1. melt-quenched amorphous 84.2HfO2-5.3Al2O3-10.5ZrO2 (mol%): ML-r2SCAN with HSE06's shift (remark: a learned potential made the glass; this method failed a lab check) estimated optical band gap (Tauc) 5.42 eV
2. Ir(111)/Mo2N(001): ML-r2SCAN+rVV10 (remark: this method failed a lab check) ideal work of separation 4.25 J/m²